ML-DFT-r2SCAN gives Y3Ru2Ge (P4/mmm) an ε_2 at 633 nm of 16.8.